Machine-learning estimates for real and hypothetical materials (not calculations):

[ML-RPBE] La3Ga8Sn2Pd7 (I4/mmm), (110) surface: work function = 3.8 eV
[ML-r2SCAN meta-GGA] amorphous Al43B43Ta10Ge4 oxide (remark: a learned potential made the glass): static dielectric constant = 6.7
[ML-r2SCAN meta-GGA] Hf₃Rb₁₁Cl₄F₃₅ (P222, #16): static permittivity = 7
[ML-r2SCAN+rVV10] monolayer BiOI on Pt(110): unrelaxed work of separation = 0.9 J/m²
[ML-r2SCAN meta-GGA] TiHfSeS₅ (Pm, #6): predicted band gap = 0.7 eV
[ML-r2SCAN and r2SCAN+rVV10] Zn₈KCsP₆ (R3̄, #148): electronic permittivity = 10
[ML-r2SCAN meta-GGA] HfBe deposited on amorphous HfO₂ (remark: a learned potential made the glass): unrelaxed work of separation = 3.9 J/m²
[ML-HSE06 hybrid DFT] BaZnP2 (C2): predicted band gap = 0.5 eV
[ML-r2SCAN with HSE06 band edges] Sr₇HfB₆O₁₈ (R3̄, #148), niobium dopant on a hafnium site (remark: further charges may be stable): transition level above valence band (0/-1) = 4.3 eV
[ML-r2SCAN meta-GGA] Mo₂TcZn₃Al (Pm3̄m, #221): mean linear thermal expansion at 300 K = 9 ppm/K
[ML-r2SCAN+rVV10] Pmmn Cu3Al(001) on Fm-3m HfO2(110) (remark: this method failed a lab check): work of separation = 1.5 J/m²
[ML-r2SCAN with HSE06 band edges] Be₅TiYN₅ (Fm3̄m, #225), interstitial hydrogen (remark: further charges may be stable): transition level above valence band (+1/0) = 1.1 eV